# Values estimated by a neural network (not calculations)

## MgSnSeO6 (P-1)
ML-r2SCAN+U results
elastic constant (C44): 73 GPa

## Sn₃AlSe₆ (P2₁/m, monoclinic)
ML-r2SCAN+rVV10 results
elastic constant (C44): 13 GPa

## Ca2NbN3 (C2/c)
ML-r2SCAN results
elastic constant (C44): 65 GPa

## ErAuGe (F-43m)
ML-r2SCAN results
elastic constant (C44): 49 GPa

## GaCu₂S₃ (Cc, monoclinic)
ML-r2SCAN results
elastic constant (C44): 34 GPa

## ScAu2Pt (P4/mmm)
ML-r2SCAN results
elastic constant (C44): 60 GPa

## Zr₄ZnP₃Pd (Pmc2₁, orthorhombic)
ML-r2SCAN results
elastic constant (C44): 78 GPa

## VAgS₂ (R3̄m, rhombohedral)
ML-r2SCAN results
elastic constant (C44): 7 GPa

## ThRu2Si2 (I4/mmm)
ML-r2SCAN results
elastic constant (C44): 92 GPa

## MnCaTeO₆ (R3, rhombohedral)
ML-r2SCAN+U and HSE06 results
elastic constant (C44): 54 GPa

## Ti₃CoS₆ (P3̄1c, trigonal)
ML-r2SCAN results
elastic constant (C44): 51 GPa

## RaTi(BO3)2 (C2/m)
ML-r2SCAN results
elastic constant (C44): 24 GPa

## BiAl₄Sc₂Mg (I4/mmm, tetragonal)
ML-r2SCAN results
elastic constant (C44): 47 GPa

## silicon monoselenide (SiSe) (Cc, monoclinic)
ML-r2SCAN+rVV10 and r2SCAN results
elastic constant (C44): 9 GPa

## magnesium selenate (MgSeO₄) (I4̄, tetragonal)
ML-r2SCAN results
elastic constant (C44): 13 GPa

## Zn₃Au₂Ba₂ (C2/m, monoclinic)
ML-r2SCAN results
elastic constant (C44): 24 GPa